Surrogate-model predictions

| compound | space group | system | method | migration barrier [eV] |
|---|---|---|---|---|
| GeO$_{2}$ | P3$_{1}$21, no. 152 | migration of the sulfur interstitial, α-quartz, 2- charge state | ML-predicted HSE06 | 0.51 |